Neural-network predictions for possibly hypothetical materials.

With ML-DFT (r2SCAN), we obtain for Y5Rh6Cu in Immm a reflectance (λ = 550 nm) of 46.8 %.

Calculations on PrBiSe2 in R-3m with ML-r2SCAN+rVV10 yield a reflectance (λ = 550 nm) of 34.7 %.